Estimated by a model fitted to DFT

When a film of FePt(001) (P4/mmm) on Cs2TeCl6(100) (Fm-3m) is calculated with ML-estimated r²SCAN+rVV10 (remark: this method failed a lab check: work of separation), the ideal work of separation (W_sep) is 0.4 J m⁻².
We ran ML-estimated r²SCAN+rVV10 on R-3m NaRhO2(10-14) on Pm-3m SrTiO3(100) and found that its ideal work of separation (W_sep) is 1.5 J m⁻².
We ran ML-estimated r²SCAN+rVV10 on R-3m PtCoO2(11-20) on Fm-3m MnO(100) (remark: this method failed a lab check: work of separation) and found that its ideal work of separation (W_sep) is 1.7 J m⁻².
We ran ML-estimated r²SCAN+rVV10 on a film of Zr(0001) (P63/mmc) on La2O3(0001) (P-3m1) (remark: this method failed a lab check: work of separation) and found that its ideal work of separation (W_sep) is 1.8 J m⁻².
When F-43m NiMnSb(100) on Pnma TiB(101) is calculated with ML-estimated r²SCAN+rVV10, the ideal work of separation (W_sep) is 3.8 J m⁻².
When a film of Mo2N(101) (I41/amd) on TiRe(100) (Pm-3m) is calculated with ML-estimated r²SCAN+rVV10, the ideal work of separation (W_sep) is 6.5 J m⁻².
We ran ML-estimated r²SCAN+rVV10 on a film of YZn(111) (Pm-3m) on HoTe(100) (Fm-3m) and found that its ideal work of separation (W_sep) is 1.6 J m⁻².
When a film of Ta2N(10-10) (P-31m) on CoSi2(110) (Fm-3m) is calculated with ML-estimated r²SCAN+rVV10, the ideal work of separation (W_sep) is 3.6 J m⁻².
When a film of BP(110) (F-43m) on Ba3V2O8(01-12) (R-3m) is calculated with ML-estimated r²SCAN+rVV10, the ideal work of separation (W_sep) is 0.9 J m⁻².
When a film of Pd(111) (Fm-3m) on Zr2Ni(101) (I4/mcm) is calculated with ML-estimated r²SCAN+rVV10, the ideal work of separation (W_sep) is 4.9 J m⁻².
We ran ML-estimated r²SCAN+rVV10 on a film of Mo5Si3(110) (I4/mcm) on Pd3Sn(110) (Pm-3m) and found that its ideal work of separation (W_sep) is 3.9 J m⁻².
When Fm-3m ZrC(100) on Fd-3m MgIn2S4(100) is calculated with ML-estimated r²SCAN+rVV10 (remark: this method failed a lab check: work of separation), the ideal work of separation (W_sep) is 1 J m⁻².
When Pm-3m YPd3(111) on Pmmn Ag3Sn(001) is calculated with ML-estimated r²SCAN+rVV10, the ideal work of separation (W_sep) is 2.6 J m⁻².
We ran ML-estimated r²SCAN+rVV10 on Si-terminated caesium chloride-type RuSi(111) with a CoAl(110) overlayer (remark: this method has passed no lab check, and failed one on pairs that react) and found that its separation work is 3.5 J m⁻².
We ran ML-estimated r²SCAN+rVV10 on P4/mmm TaRu(101) on P63/mmc Lu(10-11) and found that its ideal work of separation (W_sep) is 3.7 J m⁻².
When Cd(0001) on SiC(10−10) (4H structure) is calculated with ML-estimated r²SCAN+rVV10 (remark: this method failed its lab check), the separation work is 1.8 J m⁻².
When a film of HoMg(110) (Pm-3m) on PtSi(101) (Pnma) is calculated with ML-estimated r²SCAN+rVV10, the ideal work of separation (W_sep) is 3.4 J m⁻².
We ran ML-estimated r²SCAN+rVV10 on a film of TbZn(100) (Pm-3m) on HfN(100) (Fm-3m) and found that its ideal work of separation (W_sep) is 2.5 J m⁻².
We ran ML-estimated r²SCAN+rVV10 on a film of Pt(111) (Fm-3m) on Ni2B(101) (I4/mcm) and found that its ideal work of separation (W_sep) is 4.4 J m⁻².
When a film of Fe(111) (Im-3m) on Ti2N(111) (P42/mnm) is calculated with ML-estimated r²SCAN+rVV10, the ideal work of separation (W_sep) is 4.2 J m⁻².
We ran ML-estimated r²SCAN+rVV10 on a film of ZrB12(100) (Fm-3m) on TiGa3(112) (I4/mmm) and found that its ideal work of separation (W_sep) is 3.3 J m⁻².
When a film of CdAs2(100) (I4122) on PtS(112) (P42/mmc) is calculated with ML-estimated r²SCAN+rVV10, the ideal work of separation (W_sep) is 1.7 J m⁻².
We ran ML-estimated r²SCAN+rVV10 on a film of Au(100) (Fm-3m) on TaMoN(001) (P4/nmm) and found that its ideal work of separation (W_sep) is 1.8 J m⁻².
When Pm-3m YAg(111) on P63mc PbI2(0001) [4H polytype] is calculated with ML-estimated r²SCAN+rVV10 (remark: this method failed a lab check: work of separation), the ideal work of separation (W_sep) is 0.9 J m⁻².